Estimates for ideal, clean interfaces

[ML-estimated r2SCAN+rVV10] hexagonal CrSi2(10-10) covered by tetragonal TiGa3(112) (remark: this method failed a lab check: work of separation): work of separation per unit area = 3.02 J m⁻²
[ML-estimated r2SCAN+rVV10] tetragonal SrO2(001) covered by tetragonal ThOSe(001): work of separation per unit area = 0.36 J m⁻²